Machine-learning estimates, not calculations

A Sn substitutional adjacent to vanadium at an interstitial site in cubic carbon (Fd3̄m) was studied in surrogate HSE06 hybrid DFT, where its Eb for neutral pair from neutral constituents (positive means attraction) equals 1.42 eV.